The numbers that follow are not calculations or measurements: all are machine-learned estimates of what the specified method would give. Some random noise has been added.

Here the segregation energy per dopant atom for an interface between WGe2 and Si(111) containing the indium-on-Si substitution (remark: an idealized interface) is given by estimated r2SCAN as about -1.7 eV.
Estimated r2SCAN predicts the segregation energy (energy change on moving the dopant from inside the semiconductor to its most stable interface site) for an interstitial palladium atom at the boundary between Ge(111) and a film of Nb (remark: an idealized interface) to be -2.76 eV.
The predicted bulk-to-interface segregation energy for phosphorus substituting for Ge sitting between the Rh film and the Ge(100) surface (remark: an idealized interface), using estimated r2SCAN, is about -1.35 eV.
With exchange and correlation described by estimated r2SCAN, the segregation energy (energy change on moving the dopant from inside the semiconductor to its most stable interface site) for the YZn/SiGe(100) interface with vanadium at an interstitial site (remark: an idealized interface) is -1.85 eV.
Checked the estimated r2SCAN dopant segregation energy (positive if the dopant prefers the semiconductor interior to every interface site) for interstitial tungsten at the boundary between Si(111) and a film of LaIr5 (remark: an idealized interface) and got -1.92 eV.
Property: segregation energy (final minus initial energy as the dopant leaves the semiconductor interior for the best interface site); system: the HfGe2/Si(100) heterointerface hosting beryllium substituting for Si (remark: an idealized interface); estimated r2SCAN value: -1.16 eV.
The interface segregation energy (lowest-energy interface site minus semiconductor bulk site) obtained with estimated r2SCAN for the Mo_i defect at the interface of Si(100) with an overlayer of a-Sn0.6Zn0.4O1.6 (remark: an idealized interface; a learned potential made the glass) is about 0.2 eV.
In estimated r2SCAN, the bulk-to-interface transfer energy (dopant energy at the best interface site minus that in the semiconductor) associated with the Sn_Ge substitutional defect at the interface that Ge(111) forms with In (remark: an idealized interface) is 0.0 eV.
The best-site segregation energy obtained with estimated r2SCAN for the Hf5Ga3/SiGe(100) heterointerface hosting the gallium-on-Si substitution (remark: an idealized interface) is -0.8 eV.
The estimated r2SCAN prediction for the segregation energy of the Cu_i defect at the buried interface of a-Ti0.6Zn0.4O1.6-covered SiGe(100) (remark: an idealized interface; a learned potential made the glass) is -1.0 eV.
Next is boron on a host lattice site at the interface that Si(100) forms with La2Ni3 (remark: an idealized interface), where estimated r2SCAN puts the interface segregation energy at about -0.91 eV.
With estimated r2SCAN, the bulk-to-interface transfer energy (dopant energy at the best interface site minus that in the semiconductor) for a single boron interstitial sitting between the a-HfO2 film and the Ge(100) surface (remark: an idealized interface; a learned potential made the glass) is about -5.99 eV.
